Predictions of a model fitted to DFT for materials that may not exist.

When ScAl3(111)/Bi2Ti4O11(100) is calculated with ML-r²SCAN+rVV10 with HSE06 band edges (remark: this method failed a lab check), the Schottky barrier Φn is 0.47 eV.